Crystal; Space group; Method; K0 [GPa]
Lu8Hf3Se18; Cm; ML-r²SCAN+D4; 37.6
ordered In₂.₅Al₀.₅Fe₂; P4/mmm, no. 123; ML-r²SCAN; 87
InFeNb₄; P4/nbm, no. 125; ML-r²SCAN; 156
RhPt₇Zn₈Er₇Y; Pmc2₁, no. 26; ML-r²SCAN; 113
Ni₁₃Te₂; P-1, no. 2; ML-r²SCAN+rVV10; 152
Sc5Si2Te; I4/mcm; ML-r²SCAN+rVV10; 83
Rh₇Cr₄Ge₆; Im-3m, no. 229; ML-r²SCAN; 173
ZrSc₃Rb₃Se₈; Pmmm, no. 47; ML-r²SCAN+rVV10; 42.8